| compound | space group | case | method | result |
|---|---|---|---|---|
| Nd2Ta2S7Cl2 | C2/m | at 300 K | ML-r²SCAN | κL (isotopically pure) 2.4 W m-1 K-1 |
| Li₂HgGeTe₄ | I-42m, no. 121 | temperature: 300 | ML-r²SCAN | directionally averaged lattice thermal conductivity κl at 300 K for a monoisotopic composition (Peierls–Boltzmann equation, r2SCAN) 1.5 W m-1 K-1 |
| NaZnSb₃Te₁₂As₆ | P1, no. 1 | at a temperature of 300 K | ML-r²SCAN | κL (isotopically pure) 0.5 W m-1 K-1 |
| VCrCd₂SiPO₁₂ | P-1, no. 2 | at a temperature of 300 K | ML-r²SCAN | κL (isotopically pure) 1.5 W m-1 K-1 |
| Cr₄(As₂Se₆)₃ | P2₁/c, no. 14 | - | ML-r2SCAN+rVV10 | directionally averaged lattice thermal conductivity κl at 300 K for a monoisotopic composition (Peierls–Boltzmann equation, r2SCAN) 1.8 W m-1 K-1 |
| Sr₂SnS₄ | P2₁/c, no. 14 | at a temperature of 300 K | ML-r2SCAN+rVV10 | κL (isotopically pure) 0.8 W m-1 K-1 |
| RhNbO₄ | I4₁md, no. 109 | at a temperature of 300 K | ML-r²SCAN | κL (isotopically pure) 11 W m-1 K-1 |
| BaCuNiC₂O₈ | R-3, no. 148 | at a temperature of 300 K | ML-r²SCAN | κL (isotopically pure) 4 W m-1 K-1 |
| K₃Tb₃ZnGa₂S₁₀ | R-3m, no. 166 | at a temperature of 300 K | ML-r²SCAN | κL (isotopically pure) 1.5 W m-1 K-1 |
| BaMg(CO3)F2 | P63/m | - | ML-r²SCAN | directionally averaged lattice thermal conductivity κl at 300 K for a monoisotopic composition (Peierls–Boltzmann equation, r2SCAN) 2.2 W m-1 K-1 |
| PbGaNpO₆ | P312, no. 149 | - | ML-r²SCAN | directionally averaged lattice thermal conductivity κl at 300 K for a monoisotopic composition (Peierls–Boltzmann equation, r2SCAN) 2.7 W m-1 K-1 |
| ordered Ge₀.₂Si₀.₈C | P6₃mc, no. 186 | temperature: 300 | ML-r2SCAN+rVV10 | directionally averaged lattice thermal conductivity κl at 300 K for a monoisotopic composition (Peierls–Boltzmann equation, r2SCAN) 252 W m-1 K-1 |
| Co2Al4O9 | P-3c1 | - | ML-r²SCAN | directionally averaged lattice thermal conductivity κl at 300 K for a monoisotopic composition (Peierls–Boltzmann equation, r2SCAN) 33 W m-1 K-1 |
| AgTa₂O₆ | Pbcn, no. 60 | - | ML-r²SCAN | directionally averaged lattice thermal conductivity κl at 300 K for a monoisotopic composition (Peierls–Boltzmann equation, r2SCAN) 4 W m-1 K-1 |
| Y₃InTe₆ | I4₁/amd, no. 141 | at a temperature of 300 K | ML-r2SCAN+rVV10 | κL (isotopically pure) 1.8 W m-1 K-1 |
| Ga₃SbSeS₂ | Cc, no. 9 | at a temperature of 300 K | ML-r2SCAN+rVV10 | κL (isotopically pure) 7 W m-1 K-1 |
| Li₃MgAl₄SiP₁₃ | P-1, no. 2 | at a temperature of 300 K | ML-r2SCAN+rVV10 | κL (isotopically pure) 3.0 W m-1 K-1 |
| ScErTe₃ | Pnma, no. 62 | - | ML-r²SCAN | directionally averaged lattice thermal conductivity κl at 300 K for a monoisotopic composition (Peierls–Boltzmann equation, r2SCAN) 1.1 W m-1 K-1 |
| Cu₂InGaS₄ | I-4, no. 82 | at a temperature of 300 K | ML-r²SCAN | κL (isotopically pure) 8 W m-1 K-1 |
| AgZn2GaTe4 | I-42m | - | ML-r2SCAN+rVV10 | directionally averaged lattice thermal conductivity κl at 300 K for a monoisotopic composition (Peierls–Boltzmann equation, r2SCAN) 4 W m-1 K-1 |
| Ti₂Bi₉Sb₃P₄ | P-1, no. 2 | at a temperature of 300 K | ML-r²SCAN | κL (isotopically pure) 1.4 W m-1 K-1 |
| HfCl2 | R-3m | temperature: 300 | ML-r2SCAN+rVV10 | directionally averaged lattice thermal conductivity κl at 300 K for a monoisotopic composition (Peierls–Boltzmann equation, r2SCAN) 32 W m-1 K-1 |
| K₆MgS₄ | P6₃mc, no. 186 | at a temperature of 300 K | ML-r2SCAN+rVV10 | κL (isotopically pure) 1.4 W m-1 K-1 |
| Sr₃SnI₂ | Immm, no. 71 | - | ML-r²SCAN | directionally averaged lattice thermal conductivity κl at 300 K for a monoisotopic composition (Peierls–Boltzmann equation, r2SCAN) 1.1 W m-1 K-1 |